Estimates for ideal, clean interfaces

BaSnF6(01-12) grown on LiCl(100)
functional: ML-r2SCAN+rVV10
interfacial work of separation: 0.5 J m-2

MoP(10-11) grown on Mo2N(001)
functional: ML-r2SCAN+rVV10
interfacial work of separation: 3.61 J m-2

tetragonal ZrO2(101) grown on BiPO4(10-10)
functional: ML-r2SCAN+rVV10
interfacial work of separation: 1.32 J m-2

WB2(0001) grown on LiB3O5(100)
functional: ML-r2SCAN+rVV10
remark: this method failed a lab check: work of separation
interfacial work of separation: 1.32 J m-2